Output of a DFT surrogate for materials that may not exist (not simulated directly).

Calculations on FrTlBeBr4 (P21/m) with ML-HSE06 hybrid DFT yield a predicted least direct gap of 4.99 eV. Calculations on RaLuF5 (C2/c) with ML-r2SCAN+SOC yield a r2SCAN gap with the coupling of 7.39 eV. Calculations on Al4Ga2H24Mn3 (P4bm) with ML-r2SCAN shifted to the HSE06 gap yield a refractive index at 589 nm (along c) of 2.08. With ML-r2SCAN+U, we obtain for SrCe2SnI4Cl4 (C2/c) an elastic constant (C66) of 9.5 GPa.